Surrogate-model predictions

Within estimated r2SCAN+rVV10, Im-3m Ta(111) on Fm-3m K2O(111) (remark: this method failed a lab check: work of separation) is found to have a work of separation of 2.41 J/m².
a SrPd2(111) [Fd-3m]/Na(110) [Im-3m] stack was studied in estimated r2SCAN+rVV10, where its work of separation equals 0.98 J/m².